Machine-learning estimates, not calculations

bixbyite In2O3 in Ia-3, Li on In's site next to Zn on In's site by surrogate hybrid DFT (HSE06) (remark: shallow levels aren't counted) → (+1/0) CTL above the VBM 0.65 eV
hafnium oxide in Pca2_1, Sc_{Hf}–F_{i} pair by ML-hybrid DFT (HSE06) (remark: shallow levels aren't counted) → (-1/-2) CTL above the VBM 1.48 eV